| Formula | Symmetry | Case | Theory | Remark | Result |
|---|---|---|---|---|---|
| junction between β-AlGaO3 and β-Al0.25In0.25Ga1.5O3, (010) orientation, at the in-plane lattice constant of β-Ga2O3 | - | - | an ML model of a dielectric-dependent hybrid + spin-orbit coupling | this method failed a lab check | barrier height for holes going from β-AlGaO3 to β-Al0.25In0.25Ga1.5O3 0.0 eV |
| Pr2(HPO3)3·H2O | P21/c, no. 14 | oxygen-site nitrogen | ML-HSE06 hybrid DFT | further charges may be stable; 4f levels left out | (+/0) CTL above the VBM 2.3 eV |
| NaLi7I8 | Fm-3m | - | ML-HSE06 hybrid DFT | - | predicted bandgap 5.1 eV |
| Ga4GeO8 | C2/m, no. 12 | germanium-site tin | ML-HSE06 hybrid DFT | further charges may be stable | (+/0) CTL above the VBM 0.7 eV |
| a-SiMgON (21.8 at.% Si, 18.5 at.% Mg, 54.9 at.% O and 4.8 at.% N) | - | - | ML-r2SCAN meta-GGA | a learned potential made the glass | predicted Eg (with band tails) 3.7 eV |
| GeInS5Ta | P-1, no. 2 | (1-11) face, from the bulk band edges | ML-HSE06 hybrid DFT | - | ionisation energy 6.2 eV |
| amorphous zirconium hafnium barium oxide (Zr0.74Hf0.19Ba0.07O1.93) | - | - | ML-r2SCAN+rVV10 | a learned potential made the glass | modulus of elasticity 128 GPa |
| Al16Au5Ce2CrV8 | Pmc21, no. 26 | - | ML-r2SCAN meta-GGA | - | predicted bandgap 0.0 eV |
| O5Sb2Sr2 | P21/m, no. 11 | - | ML-HSE06 hybrid DFT | - | predicted bandgap 3.1 eV |
| KLiO5Si2 | P21, no. 4 | (100) face, from the bulk band edges | ML-r2SCAN meta-GGA | - | ionisation energy 5.0 eV |
| Mo3Sb19Ta4Te2 | P-4m2, no. 115 | - | ML-r2SCAN meta-GGA | - | enthalpy of formation -0.1 eV per atom |
| amorphous Ge31As69 | - | - | ML-r2SCAN+rVV10 | a learned potential made the glass | formation energy per atom 0.1 eV per atom |
| Sr5Si3Ge2S15 | P-1 | - | ML-HSE06 hybrid DFT | - | electronic part of the relative permittivity (εel) 4.6 |
| amorphous S8Se92 | - | - | ML-r2SCAN with HSE06's shift | a learned potential made the glass; this method failed a lab check | predicted optical gap E_opt from Tauc extrapolation 1.5 eV |
| a-Al-Bi-La-O (cation ratio Al:Bi:La = 66:19:15) | - | - | ML-r2SCAN meta-GGA | a learned potential made the glass | static relative permittivity εr 14 |
| half-Heusler ThNiSn(110) with an orthorhombic NiSi(111) overlayer | - | - | ML-r2SCAN+rVV10 with HSE06 band edges | this method failed a lab check | φBn -0.1 eV |